- single-layer SnS/CuZn(110): ML-r2SCAN+rVV10 rigid work of separation 0.82 J m⁻²
- single-layer ZrSe2/Ag(100): ML-r2SCAN+rVV10 rigid work of separation 0.85 J m⁻²
- monolayer GaS on Ir(110): ML-r2SCAN+rVV10 rigid work of separation 1.43 J m⁻²
- single-layer SnS2/TaN(100): ML-r2SCAN+rVV10 rigid work of separation 4.62 J m⁻²
- single-layer MoS2/PtTe: ML-r2SCAN+rVV10 rigid work of separation 0.33 J m⁻²
- single-layer GaTe/Sb(0001): ML-r2SCAN+rVV10 rigid work of separation 0.21 J m⁻²
- single-layer WSe2/TiS2: ML-r2SCAN+rVV10 rigid work of separation 0.31 J m⁻²
- single-layer MoS2/VSe2: ML-r2SCAN+rVV10 rigid work of separation 0.31 J m⁻²
- single-layer InSe/W(110): ML-r2SCAN+rVV10 rigid work of separation 4.24 J m⁻²
- single-layer arsenene/Pb(111): ML-r2SCAN+rVV10 rigid work of separation 0.41 J m⁻²
- single-layer PdSe2/TiTe2: ML-r2SCAN+rVV10 rigid work of separation 0.27 J m⁻²
- single-layer HfS2/Rh(100): ML-r2SCAN+rVV10 rigid work of separation 2.02 J m⁻²
- single-layer PtTe2/In(101): ML-r2SCAN+rVV10 rigid work of separation 0.57 J m⁻²
- monolayer BiOCl on NbS2: ML-r2SCAN+rVV10 rigid work of separation 0.22 J m⁻²
- single-layer HfSe2/Ta2Se: ML-r2SCAN+rVV10 rigid work of separation 0.38 J m⁻²
- single-layer BiOCl/Sc(10-10): ML-r2SCAN+rVV10 rigid work of separation 5.66 J m⁻²